# Neural-network predictions for real and hypothetical materials (not calculations)

ML-r2SCAN with HSE06's shift run on a-MgHfZrOx (Mg:Hf:Zr = 43:36:21) (remark: a learned potential made the glass; this method failed a lab check) finished: predicted Tauc optical gap = 5.45 eV
ML-HSE06 run on RbBaB3O6 (P6322) finished: predicted energy gap = 5.79 eV
ML-r²SCAN run on amorphous Fe–B–C alloy (87 at.% Fe, 10 at.% B and 3 at.% C) (remark: a learned potential made the glass) finished: gravimetric density = 7.47 g/cm³
ML-r²SCAN run on InAu2Mg8 (Imm2, orthorhombic) finished: K0 = 55 GPa
ML-r2SCAN with HSE06's shift run on amorphous Co75Al25 oxynitride with 12% N (remark: a learned potential made the glass; this method failed a lab check) finished: predicted Tauc optical gap = 3.72 eV
ML-RPBE run on Cu2PtLa2 (C2/m, monoclinic), (001) surface finished: RPBE-calculated hydrogen adsorption energy ΔE_H* = -0.46 eV
ML-HSE06+SOC run on In0.3125Al0.6875As0.8125P0.1875/Hg0.5Zn0.3125Cd0.0625Mg0.125S heterostructure, pseudomorphic on InP(001) (remark: this method failed a lab check) finished: conduction band offset ΔEc (positive if lower in In0.3125Al0.6875As0.8125P0.1875) = -1.00 eV
ML-r2SCAN+rVV10 run on film of YGa2(11-20) on NbSe2(0001) (remark: this method failed a lab check) finished: interface separation energy = 1.50 J/m^2
ML-r2SCAN+U run on Tb2Ba2O5 (P4/mmm, tetragonal) finished: E_form = -3.33 eV/atom
ML-r2SCAN+rVV10 run on AlCrO4F (P21/c) finished: E_form = -2.52 eV/atom
ML-GGA-PBEsol run on SnNbMg2 (Im-3m, cubic) finished: K0 = 83 GPa
ML-r²SCAN run on amorphous Ni–Ti–Zr alloy (64 at.% Ni, 22 at.% Ti and 14 at.% Zr) (remark: a learned potential made the glass; the modulus is about 15% above a fully relaxed glass's) finished: elastic modulus = 113 GPa
ML-r²SCAN run on Al45V7 (C2/m, monoclinic), (110) surface finished: work function = 4.26 eV
ML-r2SCAN+rVV10 run on amorphous Zr74Mg26 oxide (remark: a learned potential made the glass) finished: formation energy per atom (E_form) = -3.52 eV/atom
ML-r2SCAN with HSE06 band edges run on diamond(100) contacted by AuPb2 (remark: this method failed a lab check) finished: electron barrier height = 4.34 eV
ML-RPBE run on Hf7WN8 (Fm-3m), (100) surface finished: OH adsorption energy (RPBE) = -1.35 eV
ML-r2SCAN+rVV10 run on a-AlSiTaOx (Al:Si:Ta = 53:24:23) (remark: a learned potential made the glass) finished: formation energy per atom (E_form) = -3.07 eV/atom
ML-r²SCAN run on FePd5Au4 (P4/mmm) finished: plasma energy = 5.68 eV
ML-r²SCAN run on TiSr2SiO6 (P-1, triclinic), (010) surface finished: E_surf = 1.06 J/m^2
ML-r²SCAN run on Au8Ag4Ga6Zn2ErY3 (P-3m1, trigonal) finished: E_form = -0.50 eV/atom
ML-r2SCAN+U run on Cu2SiO4 (P1) finished: K0 = 93 GPa
ML-HSE06 run on NpSc2K3S6 (C2/m, monoclinic) finished: predicted energy gap = 1.75 eV
ML-r²SCAN run on CsKCdH4 (Cmcm) finished: predicted energy gap = 3.48 eV
ML-r²SCAN run on AuAg2Ba2 (C2/m, monoclinic) finished: E_form = -0.44 eV/atom